Learned estimates of DFT results for possibly hypothetical materials:

formula & symmetry & system & method & remark & result \\
\hline
intermetallic Ti$_{8}$Co$_{2}$Sn & C2/m, no. 12 & Ti vacancy migration, path: the easiest & ML-r2SCAN on a learned potential's paths & - & migration barrier E$_{m}$ 0.58 eV \\
In0.3125Ga0.6875As0.125Sb0.875/Zn0.5625Cd0.4375Te on InAs(110) & - & - & ML-HSE06 with spin–orbit coupling & this method failed a lab check & valence band offset of In$_{0.3125}$Ga$_{0.6875}$As$_{0.125}$Sb$_{0.875}$ with respect to Zn$_{0.5625}$Cd$_{0.4375}$Te 0.68 eV \\
Mg5ZnGa4 & P4/mmm & (212) surface & ML-DFT-r2SCAN & - & surface energy σ 0.74 J m⁻² \\
a-Ga$_{70}$Al$_{30}$ & - & - & ML-DFT-r2SCAN & a learned potential made the glass & mass density 5.25 g/cm3 \\
Gd$_{8}$H$_{14}$Se$_{8}$ & P-1, no. 2 & - & ML-r2SCAN+rVV10 & - & m$_{h}$* 1.76 m0 \\
indium gallium nitride InGaN$_{2}$ & Pmc2$_{1}$, no. 26 & $\mathrm{Mg_{Ga}}$ defect & ML-r2SCAN with HSE06 band edges & further charges may be stable & acceptor ionization energy (-1/0) 0.06 eV \\
Mn6BiRh & I4mm & - & ML-r2SCAN, quasi-harmonic to first order & - & direction-averaged linear expansion coefficient α$_{L}$(300 K) computed with the r2SCAN functional 15.6 ppm/°C \\
junction between InAs$_{1-x}$P$_{x}$ (x = 0.0625) and AlSb, strained to GaSb (001) & - & - & ML-HSE06 with spin–orbit coupling & this method failed a lab check & conduction band offset of AlSb with respect to InAs$_{0.9375}$P$_{0.0625}$ 1.38 eV \\
magnesium zinc tin oxide MgZnSn$_{2}$O$_{6}$ & R3, no. 146 & - & ML-r2SCAN, with HSE06's ε∞ & - & static dielectric constant 11.6 \\
interface between Ni and β-Ga$_{2}$O$_{3}$(100) & - & - & ML-r2SCAN with HSE06 band edges & this method failed a lab check & n-type barrier height 0.49 eV \\
potassium zirconium selenide K$_{2}$ZrSe$_{3}$ & C2, no. 5 & - & ML-DFT-r2SCAN & - & electronic part of the relative permittivity at the r²SCAN level 4.91 \\
La3InO6 & Cmc21 & Pr on La's site, in the growth that favours it most & ML-r2SCAN with HSE06 band edges & further charges may be stable & formation energy (E$_{F}$ = E$_{g}$/2) 0.03 eV \\
CsTl2GaBr4 & Fm-3m & - & ML-r2SCAN+rVV10 & - & m$_{h}$* 0.34 m0 \\
CrFe$_{2}$PdS$_{8}$Ta & P2/m, no. 10 & - & ML-r2SCAN+rVV10 & - & free-carrier plasma frequency 1.38 eV \\
amorphous Si55B40P5 oxide & - & - & ML-r2SCAN with HSE06's shift & a learned potential made the glass; this method failed a lab check & predicted Tauc gap energy E$_{T}$ 8.15 eV \\
lithium yttrium telluride LiYTe$_{2}$ & P2/m, no. 10 & - & ML-DFT-r2SCAN & - & B$_{0}$ 30.7 GPa \\
Pt & Fm-3m & dilute Mn solute & ML-DFT-r2SCAN & - & enthalpy of solution from the pure element -2.15 eV \\
MnOS$_{7}$Se$_{8}$Si$_{7}$ & Pmm2, no. 25 & - & ML-r2SCAN+rVV10 & without LO-TO splitting & maximum zone-center phonon frequency (no LO-TO splitting) 755 cm^-1 \\
zirconium rhodium selenide Zr$_{3}$RhSe & P4/mmm, no. 123 & (102) slab & ML-DFT-r2SCAN & - & work function φ 3.70 eV \\
cadmium gallium fluoride CdGaF$_{5}$ & C2/c, no. 15 & - & ML-DFT-r2SCAN & - & B$_{0}$ 87 GPa \\
BiO$_{6}$VZn$_{2}$ & I4/mcm, no. 140 & Zn interstitial migration, ion charge: 2, path: the easiest & ML-r2SCAN on a learned potential's paths & - & migration barrier E$_{m}$ 0.49 eV \\
YGa2Al(BO3)4 & C2 & Al and Ga on each other's sites, charge: 0 & ML-DFT-r2SCAN & - & total energy change on exchanging the positions of two nearby atoms -0.15 eV \\
I-42d CuAlS$_{2}$(110)/P2$_{1}$/m TiS$_{3}$(001) interface & - & - & ML-r2SCAN+rVV10 with HSE06 band edges & - & valence band offset of CuAlS$_{2}$ with respect to TiS$_{3}$ 0.00 eV \\
gadolinium iron telluride Gd$_{6}$FeTe$_{2}$ & P-62m, no. 189 & - & ML-r2SCAN+rVV10 & - & B$_{0}$ 56 GPa \\